Sc1 Si1 Zr1 in P-3m1 by ML-DFT-r2SCAN → ΔHf -0.60 eV atom⁻¹
Cu2 Ge1 Ni1 O4 in Pc by ML-DFT-r2SCAN → ΔHf -1.06 eV atom⁻¹